Values estimated by a neural network for real and hypothetical materials (not first-principles results):

Task: estimate the ML-r2SCAN result for Sc and Sn on each other's sites in Sc4SnC2Te (#187) (charge: 0).
Answer: formation energy of a pair of neighbouring anti-site defects 3.64 eV

Task: estimate the ML-r2SCAN result for Mg16Sc12AlSb5 (#11).
Answer: plasma energy ħω_p 1.96 eV

Task: estimate the ML-r2SCAN+D3 result for Sb-Se-Te-Si glass (25 at.% Se, 12 at.% Te and 5 at.% Si, balance Sb) (remark: a learned potential made the glass).
Answer: predicted electronic gap not counting tail states 1.08 eV

Q: What does ML-r2SCAN give for the (10-11) surface plane of Li6HfZr2N6 (#162)?
A: The VBM depth below vacuum is 3.53 eV.